Ta3Mo on amorphous SiO2; ML-DFT-r2SCAN (remark: a learned potential made the glass); unrelaxed work of adhesion: 2.41 J/m^2
Au3Zn on amorphous ZrO2; ML-DFT-r2SCAN (remark: a learned potential made the glass); unrelaxed work of adhesion: 0.90 J/m^2
Fe3Cu on amorphous HfSiO4; ML-DFT-r2SCAN (remark: a learned potential made the glass); unrelaxed work of adhesion: 1.04 J/m^2
a-ZrO2 covered by BiMg; ML-DFT-r2SCAN (remark: a learned potential made the glass); unrelaxed work of adhesion: 1.63 J/m^2
a-Al2O3 covered by Zr3Ir; ML-DFT-r2SCAN (remark: a learned potential made the glass); unrelaxed work of adhesion: 3.37 J/m^2
a-SiO2 covered by Ta3W; ML-DFT-r2SCAN (remark: a learned potential made the glass); unrelaxed work of adhesion: 2.53 J/m^2
a-ZrO2 covered by largely disordered AgPb, with 2 interfacial O atoms per nm²; ML-DFT-r2SCAN (remark: a learned potential made the glass); unrelaxed work of adhesion: 1.62 J/m^2
a-ZrO2 covered by Ti3Hf, with 4.5 interfacial O atoms per nm²; ML-DFT-r2SCAN (remark: a learned potential made the glass); unrelaxed work of adhesion: 4.14 J/m^2
a-HfO2 covered by PtW; ML-DFT-r2SCAN (remark: a learned potential made the glass); unrelaxed work of adhesion: 2.36 J/m^2
a-HfSiO4 covered by largely disordered Pt3Zr, with 2 interfacial O atoms per nm²; ML-DFT-r2SCAN (remark: a learned potential made the glass); unrelaxed work of adhesion: 2.43 J/m^2
a-SiO2 covered by crystalline VTlN2; ML-DFT-r2SCAN (remark: a learned potential made the glass); unrelaxed work of adhesion: 0.72 J/m^2
a-Al2O3 covered by Au3Hf; ML-DFT-r2SCAN (remark: a learned potential made the glass); unrelaxed work of adhesion: 1.45 J/m^2
a-ZrO2 covered by CrZr; ML-DFT-r2SCAN (remark: a learned potential made the glass); unrelaxed work of adhesion: 3.91 J/m^2
Ru3Tc on amorphous SiO2; ML-DFT-r2SCAN (remark: a learned potential made the glass); unrelaxed work of adhesion: 0.99 J/m^2
a-HfO2 covered by crystalline Mo3Mg, with 7 interfacial O atoms per nm²; ML-DFT-r2SCAN (remark: a learned potential made the glass); unrelaxed work of adhesion: 3.19 J/m^2
a-Al2O3 covered by Ga3Pd; ML-DFT-r2SCAN (remark: a learned potential made the glass); unrelaxed work of adhesion: 0.64 J/m^2
a-HfSiO4 covered by Sc3Be; ML-DFT-r2SCAN (remark: a learned potential made the glass); unrelaxed work of adhesion: 3.54 J/m^2
a-ZrO2 covered by Re3Cd; ML-DFT-r2SCAN (remark: a learned potential made the glass); unrelaxed work of adhesion: 0.97 J/m^2
a-Al2O3 covered by VIr; ML-DFT-r2SCAN (remark: a learned potential made the glass); unrelaxed work of adhesion: 2.52 J/m^2
a-ZrO2 covered by Mo3N, with 7 interfacial O atoms per nm²; ML-DFT-r2SCAN (remark: a learned potential made the glass); unrelaxed work of adhesion: 3.18 J/m^2
a-Al2O3 covered by crystalline MoC, with 7 interfacial O atoms per nm²; ML-DFT-r2SCAN (remark: a learned potential made the glass); unrelaxed work of adhesion: 1.81 J/m^2
a-ZrO2 covered by crystalline Bi3AlC4, with 4.5 interfacial O atoms per nm²; ML-DFT-r2SCAN (remark: a learned potential made the glass); unrelaxed work of adhesion: 2.97 J/m^2
PtCd on amorphous SiO2; ML-DFT-r2SCAN (remark: a learned potential made the glass); unrelaxed work of adhesion: 0.37 J/m^2
a-ZrO2 covered by crystalline NiNb; ML-DFT-r2SCAN (remark: a learned potential made the glass); unrelaxed work of adhesion: 3.41 J/m^2